Estimated by a model fitted to DFT

| Compound | Theory | Remark | Work of separation [J/m²] |
|---|---|---|---|
| cubic antiperovskite K3AuO (110)/orthorhombic In4Te3 (010) junction | ML-estimated r2SCAN+rVV10 | - | 0.7 |
| hexagonal La (0001)/cubic KMnF3 (111) junction | ML-estimated r2SCAN+rVV10 | this method failed a lab check: work of separation | 2.3 |
| orthorhombic SrSn (111)/cubic FeSi (110) junction | ML-estimated r2SCAN+rVV10 | this method failed a lab check: work of separation | 1.8 |
| tetragonal SnO (001)/β-Mg2Si (110) junction | ML-estimated r2SCAN+rVV10 | - | 0.4 |
| P-31c Ti3O(10-11) on Pm-3m NbO(100) | ML-estimated r2SCAN+rVV10 | - | 3.6 |
| α-Th (111)/tetragonal Ti2N (111) junction | ML-estimated r2SCAN+rVV10 | - | 2.9 |
| α-CdP2 (010)/monoclinic ZrS3 (001) junction | ML-estimated r2SCAN+rVV10 | - | 0.3 |
| P4/mmm MnPt(110) on Pm-3m TbZn(111) | ML-estimated r2SCAN+rVV10 | - | 3.4 |
| Pmmn TaNi3(100) on Cmcm NbB(010) | ML-estimated r2SCAN+rVV10 | - | 4.7 |
| trigonal Co2AlSi2 (0001)/orthorhombic CaSO4 (001) junction | ML-estimated r2SCAN+rVV10 | this method failed a lab check: work of separation | 0.3 |
| tetragonal YSi2 (103)/hexagonal Ti2AlC (0001) junction | ML-estimated r2SCAN+rVV10 | - | 3.6 |
| C-terminated antiperovskite-type Ti3AlC (001) covered by Rh (001) | ML-estimated r2SCAN+rVV10 | this method has passed no lab check, and failed one on pairs that react | 4.9 |